Surrogate-model predictions

We ran ML-predicted r2SCAN+rVV10 on Pm-3m Cu3Au(100) on F-43m CuCl(100) (remark: this method failed a lab check: work of separation) and found that its work of separation per unit area is 1.7 J m⁻².
We ran ML-predicted r2SCAN+rVV10 on Ru(10-10) on top of RbLuSe2(11-20) (remark: this method failed a lab check: work of separation) and found that its work of separation per unit area is 1.5 J m⁻².
When TiSi2(010) [Cmcm] on top of RuB2(001) is calculated with ML-predicted r2SCAN+rVV10, the work of separation per unit area is 3.9 J m⁻².
We ran ML-predicted r2SCAN+rVV10 on P-3m1 Sc2C(01-11) on P63/mmc NiSb(10-10) and found that its work of separation per unit area is 2.2 J m⁻².
We ran ML-predicted r2SCAN+rVV10 on BaO2(001) on top of t-HfO2(100) and found that its work of separation per unit area is 0.8 J m⁻².
When hexagonal La(0001) on top of RbNdSe2(10-11) is calculated with ML-predicted r2SCAN+rVV10 (remark: this method failed a lab check: work of separation), the work of separation per unit area is 1 J m⁻².
We ran ML-predicted r2SCAN+rVV10 on P4/mmm TiAl(110) on R-3m LaCuO2(01-12) (remark: this method failed a lab check: work of separation) and found that its work of separation per unit area is 1.7 J m⁻².
When Mo5Si3(110) on top of Hf2S(10-12) is calculated with ML-predicted r2SCAN+rVV10, the work of separation per unit area is 3.7 J m⁻².